Estimated by a model fitted to DFT

monoclinic HfO2, Fe occupying one Hf site with Al occupying one Hf site as its nearest neighbour | ML-estimated HSE06 | binding energy (positive if they attract) (Al_Hf(-1) + Fe_Hf(-2) → Al_Hf–Fe_Hf(-3)): -0.18 eV